Estimates from a network trained on simulations for materials that may not exist.

- ZrW2 on Ga2AsSb(001): ML-DFT (r2SCAN) interface energy 0.26 J/m²
- Mg2InPaO6 (R3): ML-DFT (r2SCAN) mean electron mass 17.1 electron masses